Output of a DFT surrogate for real and hypothetical materials (not first-principles results).

ML-r2SCAN with HSE06's shift run on amorphous Sn–Al–Hf–O–N (29 at.% Sn, 7.5 at.% Al, 2.7 at.% Hf, 32.8 at.% O and 28 at.% N) (remark: a learned potential made the glass; this method failed a lab check) finished: estimated optical band gap E_g from the Tauc plot = 2.2 eV
ML-r2SCAN with HSE06's shift run on amorphous Si–Y–O–N (34.7 at.% Si, 4.7 at.% Y, 28.4 at.% O and 32.1 at.% N) (remark: a learned potential made the glass; this method failed a lab check) finished: estimated optical band gap E_g from the Tauc plot = 4.8 eV